Estimates for ideal, clean interfaces

cerium (111)–rutile-type magnesium fluoride (101) interface / surrogate r²SCAN+rVV10 (remark: this method failed a lab check: a work of adhesion's change between two substrates) / work of separation: 0.84 J/m^2
neodymium aluminate (10-14) [R-3c] deposited on zinc silicon nitride (010) [Pna2<sub>1</sub>] / surrogate r²SCAN+rVV10 / work of separation: 2.05 J/m^2
ruthenium dioxide (100) [P4<sub>2</sub>/mnm] deposited on BiAlO<sub>3</sub> (11-20) [R3c] / surrogate r²SCAN+rVV10 (remark: this method failed a lab check: work of separation) / work of separation: 2.63 J/m^2
RbSmO<sub>2</sub> (0001) [R-3m] deposited on barium metaplumbate (110) [Imma] / surrogate r²SCAN+rVV10 / work of separation: 0.95 J/m^2
gadolinium antimonide (100) [Fm-3m] deposited on HfSiS (001) [P4/nmm] / surrogate r²SCAN+rVV10 / work of separation: 1.19 J/m^2
Ir<sub>2</sub>Si (100) [Pnma] deposited on Ru<sub>5</sub>Si<sub>3</sub> (110) [Pbam] / surrogate r²SCAN+rVV10 / work of separation: 4.74 J/m^2
molybdenum phosphide (0001) [P-6m2] deposited on Cu<sub>6</sub>Sn<sub>5</sub> (110) [C2/c] / surrogate r²SCAN+rVV10 / work of separation: 3.62 J/m^2
lead fluoride (111) [Fm-3m] deposited on manganese sulfide (100) [Fm-3m] / surrogate r²SCAN+rVV10 / work of separation: 0.85 J/m^2